None of the values below was calculated or measured; each is a machine-learned estimate of what the named method would yield. Some random noise has been added.

Within the surrogate r2SCAN approximation, the interface segregation energy (lowest-energy interface site minus semiconductor bulk site) for zirconium at an interstitial site at the Mo/Si(111) interface (remark: an idealized interface) takes the value -2.6 eV.
For the interfacial segregation energy (energy at the preferred interface site, taking the semiconductor interior as zero) of Al on Si(110) with the carbon interstitial at the interface (remark: an idealized interface), surrogate r2SCAN yields about -2.1 eV.
Using surrogate r2SCAN, we find that the dopant segregation energy (best interface site relative to the semiconductor interior, negative if the interface is preferred) for an extra ruthenium atom between lattice sites at the interface that SiGe(001) forms with CoSi (remark: an idealized interface) is about -3.27 eV.
Surrogate r2SCAN predicts the segregation energy (best interface site versus semiconductor bulk, negative values favour pile-up) for an extra scandium atom between lattice sites where NiSi meets SiGe(110) (remark: an idealized interface) to be -1.9 eV.
This section concerns selenium on the Si sublattice at the interface of Ru on Si(110) (remark: an idealized interface), whose best-site segregation energy (interface minus semiconductor interior) in surrogate r2SCAN is -2.37 eV.
Our surrogate r2SCAN estimate of the interfacial segregation energy (energy at the preferred interface site, taking the semiconductor interior as zero) for aluminum on the Ge sublattice at the interface of Ge(001) with an overlayer of La5Si3 (remark: an idealized interface) is about -1.1 eV.
For the ReSi (relaxed from COD 4124670)/SiGe(001) interface with an interstitial nickel atom (remark: an idealized interface), the surrogate r2SCAN segregation energy (minimum dopant energy over interface sites minus its energy within the semiconductor) is about -1.22 eV.
The entry for the PdGe (MnP type)/Ge(001) heterointerface hosting boron substituting for Ge (remark: an idealized interface) records the surrogate r2SCAN segregation energy (best interface site versus semiconductor bulk, negative values favour pile-up) as -0.29 eV.
[surrogate r2SCAN] The dopant segregation energy (positive if the dopant prefers the semiconductor interior to every interface site) for arsenic substituting for Si sitting between the Ir film and the Si(001) surface (remark: an idealized interface) is -1.11 eV.
Going by surrogate r2SCAN, the bulk-to-interface segregation energy for tin occupying one Si site where Ir meets Si(110) (remark: an idealized interface) should be about -0.3 eV.
The surrogate r2SCAN value of the segregation energy (negative when the best interface site is more stable than a site inside the semiconductor) for a single tellurium atom replacing Si sitting between the Pt3Ga film and the Si(001) surface (remark: an idealized interface) is -1.8 eV.
Surrogate r2SCAN | the Fe_i defect at the interface of Si(111) with an overlayer of Hf5Ge3 (remark: an idealized interface) | minimum segregation energy (interface minus semiconductor interior, at the most favourable site) | about -2.6 eV
This section concerns substitutional tellurium on the Si site at an interface site in the RhSb/Si(001) stack (remark: an idealized interface), whose segregation energy in surrogate r2SCAN is -1.26 eV.
If you need the segregation energy (dopant energy at the best interface site minus that inside the semiconductor) for the bismuth-on-Si substitution at an interface site in the NbCr2 (relaxed from COD 1524739)/Si(001) stack (remark: an idealized interface), surrogate r2SCAN gives -1.95 eV.
